These calculated values have been blurred a little, so none is exact

We ran approximate HSE06 on a Sc-on-Zr substitution complexed with a Si-on-Zr substitution in monoclinic zirconium(IV) oxide in P21/c, No. 14 (remark: the host may rearrange around Sc_Zr–Si_Zr(+1)) and found that its (+/0) defect level above the top of the valence band is 0.31 eV.

When migration of the H interstitial in Ir (iridium) in Fm-3m, No. 225 (fcc) is calculated with approximate r²SCAN, the E_mig for 3D diffusion is 0.57 eV.

When a substitutional Al dopant complexed with a substitutional S dopant in C (carbon) in Fd-3m, No. 227 is calculated with approximate HSE06, the association energy (energy released on pairing) for (Al_C-S_C)^- from Al_C^- + S_C^0 is 0.5 eV.

We ran approximate HSE06 on a Be-on-Ga substitution complexed with a Sn-on-Ga substitution in monoclinic gallium sesquioxide and found that its association energy (energy released on pairing) for (Be_Ga-Sn_Ga)^0 from Be_Ga^- + Sn_Ga^+ is 0.33 eV.

When a Cl-on-S substitution complexed with a Nb-on-W substitution in tungstenite (tungsten(IV) sulfide) in P63/mmc, No. 194 is calculated with approximate HSE06, the association energy (energy released on pairing) for (Cl_S-Nb_W)^0 from Cl_S^+ + Nb_W^- is 1.35 eV.

We ran approximate HSE06 on Ga on Ge's site next to Sb on Ge's site in diamond-cubic Ge in Fd-3m and found that its association energy (energy released on pairing) for neutral pair from neutral constituents is 1.37 eV.

We ran approximate HSE06 on interstitial H complexed with interstitial H in α-quartz silicon(IV) oxide in P3221, No. 154 and found that its association energy (energy released on pairing) for neutral pair from neutral constituents is 4.19 eV.

We ran approximate HSE06 on Mg on Si's site next to O on C's site in 4H-SiC in P63mc and found that its (+/0) defect level above the top of the valence band is 0.42 eV.

When a vacancy of Al next to interstitial H in θ-Al2O3 in C2/m is calculated with approximate HSE06 (remark: v_Al–H_i(-4) may not be converged), the (2-/4-) defect level above the top of the valence band is 6.52 eV.

When Au migration by the interstitial mechanism in BeO in P63mc (wurtzite, charge +1) is calculated with approximate HSE06, the migration barrier in the (0 0 1) plane is 0.68 eV.

When a La-on-Hf substitution complexed with a Si antisite on the Hf site in zircon-type hafnium(IV) silicate is calculated with approximate HSE06 (remark: the host may rearrange around La_Hf–Si_Hf(+1)), the (2+/+) defect level above the top of the valence band is 0.5 eV.

We ran approximate HSE06 on S on P's site next to interstitial H in zinc-blende InP in F-43m and found that its association energy (energy released on pairing) for (S_P-H_i)^0 from S_P^+ + H_i^- is 0.58 eV.

We ran approximate HSE06 on an Al-on-Hf substitution complexed with a Ga-on-Hf substitution in HfZrO4 (hafnium zirconate) in Pc, No. 7 (long-range-ordered alloy) (remark: the host may rearrange around Al_Hf–Ga_Hf(0)) and found that its association energy (energy released on pairing) for (Al_Hf-Ga_Hf)^0 from Al_Hf^0 + Ga_Hf^0 is 1.99 eV.

When a F-on-O substitution complexed with a vacant Hf site in ferroelectric orthorhombic hafnium(IV) oxide is calculated with approximate HSE06 (remark: the host may rearrange around F_O–v_Hf(0); F_O–v_Hf can rearrange into a lower defect; the host may rearrange around v_Hf(-1); v_Hf can rearrange into a lower defect), the association energy (energy released on pairing) for (F_O-Va_Hf)^0 from F_O^+ + Va_Hf^- is 0.97 eV.

When interstitial H complexed with interstitial H in diamond cubic elemental silicon in Fd-3m, No. 227 is calculated with approximate HSE06, the association energy (energy released on pairing) for (H_i-H_i)^0 from H_i^- + H_i^+ is 1.61 eV.

When a C-on-N substitution complexed with a Ti-on-Al substitution in wurtzite aluminium nitride in P63mc, No. 186 is calculated with approximate HSE06, the association energy (energy released on pairing) for neutral pair from neutral constituents is 2.87 eV.

When migration of the vanadium interstitial in CdTe (cadmium(II) telluride) in F-43m, No. 216 (zinc-blende, +2 charge state, unpaired electrons: 3) is calculated with approximate r²SCAN (remark: The search reached its limit of time before it had tried every likely hop, so a lower path is likelier than usual; By the program's test, r2SCAN's top is a crossing of two electronic states, and not a smooth saddle), the E_mig for 3D diffusion is 1.22 eV.

When interstitial H complexed with a native O interstitial in hexagonal lanthanum sesquioxide is calculated with approximate HSE06 (remark: the host may rearrange around H_i–O_i(-3); H_i–O_i(-3) may not be converged), the association energy (energy released on pairing) for (H_i-O_i)^3- from H_i^- + O_i^2- is 0.21 eV.

When a Li-on-Ga substitution complexed with interstitial H in wurtzite gallium mononitride is calculated with approximate HSE06, the association energy (energy released on pairing) for neutral pair from neutral constituents is 4.88 eV.

We ran approximate HSE06 on a F-on-O substitution complexed with a F-on-O substitution in zircon (ZrSiO4) (remark: F_O–F_O(0) has rearranged away from the named sites; the host may rearrange around F_O–F_O(0); the host may rearrange around F_O(-1)) and found that its association energy (energy released on pairing) for (F_O-F_O)^0 from F_O^- + F_O^+ is 0.9 eV.

When a C-on-B substitution complexed with an O-on-N substitution in hexagonal boron nitride is calculated with approximate HSE06, the association energy (energy released on pairing) for (C_B-O_N)^0 from C_B^0 + O_N^0 is 1.52 eV.

When interstitial H complexed with interstitial H in α-quartz germanium(IV) oxide is calculated with approximate HSE06 (remark: the host may rearrange around H_i(-1)), the association energy (energy released on pairing) for (H_i-H_i)^0 from H_i^- + H_i^+ is 1.42 eV.

We ran approximate HSE06 on B migration by the vacancy mechanism in GaAs in F-43m (zinc-blende, on Ga's site, paired with a vacancy of Ga, charge -3) and found that its E_mig for 3D diffusion is 3.11 eV.

When a Sn-on-In substitution complexed with a Zn-on-In substitution in bixbyite diindium trioxide in Ia-3, No. 206 is calculated with approximate HSE06, the association energy (energy released on pairing) for neutral pair from neutral constituents is 2.48 eV.